The numbers that follow are not calculations or measurements: all are machine-learned estimates of what the specified method would give. Some random noise has been added.

The value we adopt for the estimated r2SCAN+rVV10 separation energy per unit area (after relaxation, impurity kept on the side that minimizes the energy) of Nb(110) in contact with scheelite-type LiYF4(101) across an interface containing H at an areal density of 10.9 nm^-2 (remark: this method failed a lab check: a work of adhesion's change between two substrates) is 0.5 J/m².
Using estimated r2SCAN+rVV10, we find that the relaxed work of separation for the Mg(0001)/ζ-Fe2N-type Mo2C(111) boundary decorated with O at 0.67 monolayer coverage (remark: this method has passed no lab check, and failed one on pairs that react) is about 2.0 J/m².
With estimated r2SCAN+rVV10, the separation energy per unit area (after relaxation, impurity kept on the side that minimizes the energy) for the interface between CuZn(110) and rhombohedral MoB2-type MoB2(01-12) containing B at 12.1 atoms per nm² (remark: this method has passed no lab check, and failed one on pairs that react) is 3.03 J/m2.
The entry for a film of NiAl(110) on K-ended cubic perovskite-type KMgF3(001) with 4.2 atoms of Cl per square nanometre at the interface (remark: not checked against measurements) records the estimated r2SCAN relaxed work of adhesion as about 0.2 J/m2.
For a system consisting of CuZn(110) bonded to ZrN(001) (rock salt structure) with 1/4 ML of B in between (remark: not checked against measurements), the estimated r2SCAN separation energy per unit area (after relaxation, impurity kept on the side that minimizes the energy) is 2.70 J/m2.
With the estimated r2SCAN functional, the work of adhesion (energy per area to part the interface into relaxed surfaces, leaving the impurity where the energy is lower) for the CuAu(101)/LiF(001) (rock salt structure) interface after the addition of an amount of Zr equivalent to 0.42 ML (remark: not checked against measurements) works out to 0.81 J/m2.
The estimated r2SCAN functional places the relaxed separation work for the Au(001)-on-CaMoO4(001) (scheelite structure) interface carrying 11.1 S atoms per square nanometre (remark: not checked against measurements) at 0.22 J/m².
Estimated r2SCAN+rVV10 puts the relaxed interfacial work of separation for Cu(001) deposited over O at an areal density of 7.0 nm^-2 on SnO(001) (litharge structure) (remark: this method failed a lab check: a work of adhesion's change between two substrates) at 1.3 J/m2.
The estimated r2SCAN separation energy per unit area (after relaxation, impurity kept on the side that minimizes the energy) for Ti-ended TiB2(0001) (aluminium diboride structure) coated with Sr(001), with H at a coverage of 0.83 ML at the boundary (remark: not checked against measurements) is 1.4 J/m2.
Estimated r2SCAN | Fe(110) deposited over an amount of C equivalent to 0.33 ML on Co-ended CoSi(111) (FeSi structure) (remark: not checked against measurements) | work of separation | about 3.9 J/m²
Within the estimated r2SCAN approximation, the relaxed work of separation (impurity left on the energetically preferred surface) for Pt(111) on rock salt-type MgO(110) with F at 0.85 monolayer coverage where the two meet (remark: not checked against measurements) takes the value 1.3 J/m².
The table lists the estimated r2SCAN+rVV10 film-substrate work of separation (including relaxation, with the impurity remaining on the surface where it is more stable) for Sn(100) bonded to lithium niobate-type LiNbO3(11-20) with 1/4 ML of S in between (remark: this method failed a lab check: a work of adhesion's change between two substrates) as 0.44 J/m2.
When a layer of Al(111) on a substrate of FeB-type ZrSi(210) with F impurities at 5.5e14 cm⁻² sandwiched between them (remark: this method has passed no lab check, and failed one on pairs that react) is treated with estimated r2SCAN+rVV10, the relaxed separation work (lower of the values for leaving the impurity on the film or on the substrate) is about 1.2 J/m2.
The estimated r2SCAN+rVV10 interfacial work of separation (both surfaces relaxed, impurity retained by the one that binds it more strongly) for the Ru(0001)/LaAlO3(10-10) (rhombohedral perovskite structure) boundary decorated with H at a dose of 5.0e14 cm^-2 (remark: this method failed a lab check: a work of adhesion's change between two substrates) is about 1.1 J/m2.
The estimated r2SCAN+rVV10 value of the relaxed work of adhesion for the Au(111)/Si-ended La2SiO5(010) (X1 oxyorthosilicate structure) interface with 8.1 atoms of Ti per square nanometre (remark: this method failed a lab check: a work of adhesion's change between two substrates) is 1.9 J/m².
Within the estimated r2SCAN+rVV10 approximation, the relaxed interfacial work of separation for the Bi(0001)/Mo-ended SrMoO3(001) (cubic perovskite structure) interface with H at 10.0 atoms per nm² (remark: this method has passed no lab check, and failed one on pairs that react) takes the value 0.4 J/m2.
Estimated r2SCAN+rVV10 puts the relaxed adhesion energy (work per area to split the interface, minimized over which surface keeps the impurity) for Ag(111) bonded to TaN-ended Ta2N(11-21) (ε-Fe2N structure) with 0.60 ML of Mg in between (remark: this method has passed no lab check, and failed one on pairs that react) at 2.37 J/m².
Estimated r2SCAN+rVV10 puts the relaxed work of separation for the NiAl(110)/orthorhombic perovskite-type LaScO3(100) interface after the addition of N at a coverage of 0.44 ML (remark: this method failed a lab check: a work of adhesion's change between two substrates) at 2.03 J/m².
